Crystal & Symmetry & System & Theory & Unrelaxed formation energy [eV] \\
\hline
La$_{3}$Mo$_{2}$Al$_{18}$ & Fd$\bar{3}$m & neutral vacancy on the La sublattice, La-rich & ML-r2SCAN & 3.5 \\
Mg$_{4}$ZrN$_{4}$ & P$\bar{1}$ & neutral vacancy on the Zr sublattice, Zr-rich & ML-r2SCAN & 12 \\